Q: What does ML-r2SCAN give for MgCN2 (P-1) (remark: without LO-TO splitting)?
A: The maximum zone-center phonon frequency (no LO-TO splitting) is 2241 cm⁻¹.